These calculated values have been blurred a little, so none is exact

When a Hf substitutional on In next to a Si substitutional on Ga in indium gallium zinc oxide [P2/m, No. 10] (ordered alloy) is calculated with approximate hybrid DFT (HSE06), the binding energy (positive if they attract) (Fermi level at the valence band's top) is -0.03 eV.
We ran approximate hybrid DFT (HSE06) on Al on Ge's site next to Bi on Ge's site in diamond-cubic Ge [Fd-3m] and found that its binding energy (positive if they attract) (Al_Ge(-1) + Bi_Ge(+1) → Al_Ge–Bi_Ge(0)) is 0.41 eV.
We ran approximate hybrid DFT (HSE06) on a substitutional In dopant next to a substitutional Te dopant in diamond cubic elemental silicon [Fd-3m, No. 227] and found that its binding energy (positive if they attract) (In_Si(-1) + Te_Si(+1) → In_Si–Te_Si(0)) is 1.2 eV.
We ran approximate hybrid DFT (HSE06) on Al on Si's site next to Al on Si's site in HfSiO4 [I41/amd] and found that its binding energy (positive if they attract) (between neutral defects) is 0.9 eV.
We ran approximate hybrid DFT (HSE06) on Cu on Zn's site next to N on O's site in wurtzite ZnO [P63mc] and found that its binding energy (positive if they attract) (Cu_Zn(0) + N_O(-1) → Cu_Zn–N_O(-1)) is -0.05 eV.
When a Ge substitutional on Si next to a Ti substitutional on Si in beta-trisilicon tetranitride is calculated with approximate hybrid DFT (HSE06), the binding energy (positive if they attract) (Fermi level at mid-gap) is 0.22 eV.
We ran approximate hybrid DFT (HSE06) on a C substitutional on O next to a F substitutional on O in polar orthorhombic hafnium(IV) oxide [Pca21, No. 29] and found that its binding energy (positive if they attract) (C_O(+3) + F_O(+1) → C_O–F_O(+4)) is 0.03 eV.
When a La substitutional on Zr next to a Sc substitutional on Hf in ordered Hf0.5Zr0.5O2 [Pc, No. 7] (ordered alloy) is calculated with approximate hybrid DFT (HSE06), the binding energy (positive if they attract) (La_Zr(0) + Sc_Hf(0) → La_Zr–Sc_Hf(0)) is 1.13 eV.
We ran approximate hybrid DFT (HSE06) on a Cl substitutional on C next to a F interstitial in 4H-carborundum and found that its binding energy (positive if they attract) (Cl_C(+1) + F_i(-1) → Cl_C–F_i(0)) is 1.15 eV.
When a Ge substitutional on Al next to a Si substitutional on Al in wurtzite aluminium nitride [P63mc, No. 186] is calculated with approximate hybrid DFT (HSE06), the binding energy (positive if they attract) (between neutral defects) is 2.19 eV.
We ran approximate hybrid DFT (HSE06) on an O substitutional on Se next to the Se vacancy in 2H-tungsten(IV) selenide and found that its binding energy (positive if they attract) (O_Se(0) + v_Se(0) → O_Se–v_Se(0)) is 0.61 eV.
When a Hf substitutional on Zr next to a H interstitial in baddeleyite (zirconium(IV) oxide) is calculated with approximate hybrid DFT (HSE06), the binding energy (positive if they attract) (Hf_Zr(0) + H_i(-1) → Hf_Zr–H_i(-1)) is -0.04 eV.
When a Cl substitutional on O next to a La substitutional on Al in sapphire (aluminum(III) oxide) is calculated with approximate hybrid DFT (HSE06), the binding energy (positive if they attract) (Cl_O(+1) + La_Al(0) → Cl_O–La_Al(+1)) is 0.92 eV.
We ran approximate hybrid DFT (HSE06) on a Mg substitutional on Si next to a Mg substitutional on Si in quartz (silicon(IV) oxide) [P3221, No. 154] (remark: Mg_Si–Mg_Si(-4) may not be converged; Mg_Si–Mg_Si can rearrange into a lower defect) and found that its binding energy (positive if they attract) (Mg_Si(-2) + Mg_Si(-2) → Mg_Si–Mg_Si(-4)) is -3.08 eV.
We ran approximate hybrid DFT (HSE06) on a Si substitutional on As next to a Si substitutional on As in zinc-blende gallium monoarsenide [F-43m, No. 216] and found that its binding energy (positive if they attract) (Si_As(-1) + Si_As(-1) + h⁺ → Si_As–Si_As(-1)) is -0.21 eV.
We ran approximate hybrid DFT (HSE06) on a F substitutional on O next to a N substitutional on O in periclase (magnesium monoxide) and found that its binding energy (positive if they attract) (between neutral defects) is 4.92 eV.